# Learned estimates of DFT results for materials that may not exist (not calculations)

Crystal & Theory & Remark & Hole barrier height [eV] \\
\hline
Im-3m Mo(100) on F-43m GaP(110) & ML-r2SCAN+rVV10 with HSE06 band edges & this method failed a lab check & 0.92 \\
cubic TiRu(100)/tetragonal Sr$_4$P$_2$O(001) interface & ML-r2SCAN+rVV10 with HSE06 band edges & this method failed a lab check & 1.73 \\
α-Ga(001)/trigonal GaPO$_4$(10-12) interface & ML-r2SCAN+rVV10 with HSE06 band edges & this method failed a lab check & 4.63 \\
cubic ScAs(100)/orthorhombic PbCl$_2$(001) interface & ML-r2SCAN+rVV10 with HSE06 band edges & this method failed a lab check & 3.32 \\
fcc Au(100)/rhombohedral Al$_6$Ge$_5$(11-20) interface & ML-r2SCAN+rVV10 with HSE06 band edges & this method failed a lab check & 0.13 \\
tetragonal Nb$_4$N$_5$(100)/cubic BP(100) interface & ML-r2SCAN+rVV10 with HSE06 band edges & this method failed a lab check & 0.61 \\
P-3m1 PdTe2(0001) on Aea2 Si2CN4(100) & ML-r2SCAN+rVV10 with HSE06 band edges & this method failed a lab check & 2.19 \\
orthorhombic LaRh(010)/tetragonal NiF$_2$(100) interface & ML-r2SCAN+rVV10 with HSE06 band edges & this method failed a lab check & 3.99 \\